Estimated by a model fitted to DFT

Calculations on a nearest-neighbor Ca_Ga–Y_Ga pair in GaN with ML-estimated DFT-HSE06 (remark: shallow levels aren't counted) yield a (−/0) acceptor level above the valence band of 0.55 eV.
With ML-estimated DFT-HSE06, we obtain for a nearest-neighbor P_Si–K_i pair in α-quartz SiO2 (remark: shallow levels aren't counted) a (2−/0) transition level above the valence band of 7.41 eV.
With ML-DFT-HSE06, we obtain for C on O's site next to Na on Hf's site in HfZrO4 (space group Pc) (an ordered alloy) (remark: shallow levels aren't counted) a (3−/−) transition level above the valence band of 3.77 eV.
With estimated DFT-HSE06, we obtain for a nearest-neighbor Cu_Al–Sn_Al pair in alpha-Al2O3 (remark: shallow levels aren't counted) a (+/2+) double donor level above the valence band of 0.2 eV.
Calculations on O on N's site next to P on N's site in β-Si3N4 (space group P63/m) with ML-DFT-HSE06 (remark: shallow levels aren't counted) yield a (3−/−) transition level above the valence band of 5.06 eV.
Calculations on K on Zn's site next to a vacancy of In in InGaZnO4 (space group P2/m) (an ordered alloy) with ML-DFT-HSE06 (remark: shallow levels aren't counted) yield a (4−/3−) transition level above the valence band of 2.14 eV.
With surrogate DFT-HSE06, we obtain for a nearest-neighbor C_Ge–Y_Ge pair in alpha-quartz GeO2 (remark: shallow levels aren't counted) a (0/+) donor level above the valence band of 1.28 eV.
Calculations on a nearest-neighbor Be_i–Na_i pair in baddeleyite-type HfO2 with estimated DFT-HSE06 (remark: shallow levels aren't counted) yield a (+/3+) transition level above the valence band of 4.08 eV.